Calculated results with some random noise added

Al₂O₃ (aluminum oxide) (R3̄c), interstitial Ta diffusion, corundum, doubly positive, unpaired electrons: 1 / approximate DFT-r2SCAN / energy barrier for migration along [0 0 1]: 2.49 eV
Si₂N₂O (disilicon dinitride oxide) (Cmc2₁), Al-vacancy pair (Al_Si–V_N) / approximate DFT-HSE06 (remark: Al_Si–v_N can rearrange into a lower defect; v_N(0) can rearrange into a lower defect; v_N can rearrange into a lower defect) / complex binding energy (> 0 is attractive) for Al_Si′ + V_N× → (Al_Si-V_N)′: 0.41 eV
rutile stannic oxide, F-Ga pair (F_O–Ga_Sn) / approximate DFT-HSE06 / complex binding energy (> 0 is attractive) for Fermi level at the conduction band minimum: 1.05 eV
4H-SiC (P63mc), As on Si's site next to Cl on C's site / approximate DFT-HSE06 / complex binding energy (> 0 is attractive) for As_Si• + Cl_C•• → (As_Si-Cl_C)•••: -0.45 eV
GaN (gallium(III) nitride), Zn-F pair (Zn_Ga–Fᵢ) / approximate DFT-HSE06 (remark: Zn_Ga–F_i can rearrange into a lower defect) / trap level Et − Ev (1−/2−): 1.1 eV
c-indium(III) oxide, Zr-F pair (Zr_In–Fᵢ) / approximate DFT-HSE06 (remark: F_i can rearrange into a lower defect) / complex binding energy (> 0 is attractive) for Fermi level at the conduction band minimum: 0.55 eV
ceria (CeO2) (Fm-3m), O vacancy / approximate DFT-HSE06 (remark: a lower state of v_O(+1) may be missing) / trap level Et − Ev (2+/1+): 2.82 eV
baddeleyite (zirconium dioxide), Ga-Ti pair (Ga_Zr–Ti_Zr) / approximate DFT-HSE06 (remark: the host may rearrange around Ga_Zr–Ti_Zr(+1); the host may rearrange around Ga_Zr(+1)) / complex binding energy (> 0 is attractive) for Ga_Zr• + Ti_Zr× → (Ga_Zr-Ti_Zr)•: 0.52 eV
monoclinic HfO2 (P21/c), C on O's site next to La on Hf's site / approximate DFT-HSE06 / complex binding energy (> 0 is attractive) for C_O′ + La_Hf′ → (C_O-La_Hf)′′: -0.18 eV
AlN (aluminum nitride), Mg-Sc pair (Mg_Al–Sc_Al) / approximate DFT-HSE06 / complex binding energy (> 0 is attractive) for Fermi level at the valence band maximum: 0.22 eV
2H-tungsten diselenide, vacancy-H pair (V_Se–Hᵢ) / approximate DFT-HSE06 / complex binding energy (> 0 is attractive) for V_Se′ + Hᵢ• → (V_Se-Hᵢ)×: 2.09 eV
β-gallium(III) oxide, F-Fe pair (F_O–Fe_Ga) / approximate DFT-HSE06 / trap level Et − Ev (2+/1+): 0.71 eV
Nb (Im-3m), Pd migration by the vacancy mechanism, bcc, on Nb's site, paired with a vacancy of Nb / approximate DFT-r2SCAN / migration barrier in all three dimensions: 1.44 eV
Ti (titanium) (P6₃/mmc), Ti-vacancy-assisted migration of Ti-site Ge, hcp / approximate DFT-r2SCAN / migration barrier within the (0 0 1) plane: 0.68 eV
Si (silicon), As-Zn pair (As_Si–Zn_Si) / approximate DFT-HSE06 / complex binding energy (> 0 is attractive) for As_Si• + Zn_Si× → (As_Si-Zn_Si)•: 0.44 eV
2H-molybdenum disulphide, O-P pair (O_S–P_S) / approximate DFT-HSE06 / complex binding energy (> 0 is attractive) for O_S× + P_S′ → (O_S-P_S)′: 0.04 eV